According to ML-r2SCANh, InGaTe3 (P61) (remark: without LO-TO splitting) has a highest-frequency Γ mode without LO–TO splitting of 225 cm-1. According to ML-DFT (r2SCAN), MnMoTeO6 (P21212) (remark: without LO-TO splitting) has a highest-frequency Γ mode without LO–TO splitting of 938 cm-1. At the ML-r2SCAN+U level, SrV2O9N2 (Pnma) (remark: without LO-TO splitting) shows a highest-frequency Γ mode without LO–TO splitting of 1575 cm-1. At the ML-DFT (r2SCAN) level, LiMg2AgAs2 (I-42d) (remark: without LO-TO splitting) shows a highest-frequency Γ mode without LO–TO splitting of 338 cm-1. At the ML-DFT (r2SCAN) level, La2O2Se (P-3m1) (remark: without LO-TO splitting) shows a highest-frequency Γ mode without LO–TO splitting of 390 cm-1. According to ML-DFT (r2SCAN), CoPO4 (Pbcn) (remark: without LO-TO splitting) has a highest-frequency Γ mode without LO–TO splitting of 1134 cm-1. At the ML-r2SCAN+rVV10 level, AlScSb2 (I-42d) (remark: without LO-TO splitting) shows a highest-frequency Γ mode without LO–TO splitting of 303 cm-1. According to ML-r2SCAN+U, PdCoZnF6 (C2/c) (remark: without LO-TO splitting) has a highest-frequency Γ mode without LO–TO splitting of 493 cm-1. At the ML-r2SCAN+rVV10 level, Zr3Y2Rb3K3Br21 (P-31c) (remark: without LO-TO splitting) shows a highest-frequency Γ mode without LO–TO splitting of 246 cm-1. At the ML-r2SCAN+rVV10 level, NiCs2Te2 (Ibam) (remark: without LO-TO splitting) shows a highest-frequency Γ mode without LO–TO splitting of 204 cm-1. At the ML-DFT (r2SCAN) level, PdCuSr3O6 (R-3c) (remark: without LO-TO splitting) shows a highest-frequency Γ mode without LO–TO splitting of 582 cm-1. According to ML-DFT (r2SCAN), PuO2 (Fm-3m) (remark: without LO-TO splitting) has a highest-frequency Γ mode without LO–TO splitting of 441 cm-1. According to ML-r2SCAN+rVV10, Hg3Se2Cl2 (I213) (remark: without LO-TO splitting) has a highest-frequency Γ mode without LO–TO splitting of 230 cm-1. At the ML-r2SCAN+U level, InIr2P3O12 (C2) (remark: without LO-TO splitting) shows a highest-frequency Γ mode without LO–TO splitting of 1181 cm-1. At the ML-r2SCAN+rVV10 level, CO2B2F6 (C2/c) (remark: without LO-TO splitting) shows a highest-frequency Γ mode without LO–TO splitting of 1821 cm-1. According to ML-DFT (r2SCAN), NbNiF6 (R-3) (remark: without LO-TO splitting) has a highest-frequency Γ mode without LO–TO splitting of 631 cm-1. According to ML-DFT (r2SCAN), Zn2Ge3O8 (C2/m) (remark: without LO-TO splitting) has a highest-frequency Γ mode without LO–TO splitting of 742 cm-1. At the ML-DFT (r2SCAN) level, Sr3Al3NbGe2O14 (P-3m1) (remark: without LO-TO splitting) shows a highest-frequency Γ mode without LO–TO splitting of 942 cm-1. According to ML-DFT (r2SCAN), Ir3Ni2Cu4Co3 (P-42m) (remark: without LO-TO splitting) has a highest-frequency Γ mode without LO–TO splitting of 282 cm-1. At the ML-PBEsol+U level, Sr2FeSbO6 (C2/m) (remark: without LO-TO splitting) shows a highest-frequency Γ mode without LO–TO splitting of 760 cm-1. According to ML-DFT (r2SCAN), YbCuSi (P63/mmc) (remark: without LO-TO splitting) has a highest-frequency Γ mode without LO–TO splitting of 321 cm-1. At the ML-DFT (r2SCAN) level, ordered Ba0.5Ca0.5Te2 (P4/nbm) (remark: without LO-TO splitting) shows a highest-frequency Γ mode without LO–TO splitting of 202 cm-1. At the ML-DFT (r2SCAN) level, SrLaMnN4 (P21/m) (remark: without LO-TO splitting) shows a highest-frequency Γ mode without LO–TO splitting of 929 cm-1. According to ML-DFT (r2SCAN), Fe2VSi (Fm-3m) (remark: without LO-TO splitting) has a highest-frequency Γ mode without LO–TO splitting of 346 cm-1. According to ML-r2SCAN+rVV10, NF3 (P213) (remark: without LO-TO splitting) has a highest-frequency Γ mode without LO–TO splitting of 1434 cm-1. According to ML-DFT (r2SCAN), LiZnTaO4 (Imma) (remark: without LO-TO splitting) has a highest-frequency Γ mode without LO–TO splitting of 791 cm-1. According to ML-DFT (r2SCAN), Sc2Sr2Se5 (Cmc21) (remark: without LO-TO splitting) has a highest-frequency Γ mode without LO–TO splitting of 300 cm-1. According to ML-r2SCANh, Tl2GdYbO6 (F-43m) (remark: without LO-TO splitting) has a highest-frequency Γ mode without LO–TO splitting of 575 cm-1. According to ML-r2SCAN+rVV10, Ca6Te3Se2S (C2/m) (remark: without LO-TO splitting) has a highest-frequency Γ mode without LO–TO splitting of 250 cm-1. According to ML-DFT (r2SCAN), Ba2Al2Te5 (Pc) (remark: without LO-TO splitting) has a highest-frequency Γ mode without LO–TO splitting of 364 cm-1. According to ML-DFT (r2SCAN), HfCrCuSe4 (Imma) (remark: without LO-TO splitting) has a highest-frequency Γ mode without LO–TO splitting of 276 cm-1. According to ML-DFT (r2SCAN), Y2Co3Si4Ir (Amm2) (remark: without LO-TO splitting) has a highest-frequency Γ mode without LO–TO splitting of 437 cm-1.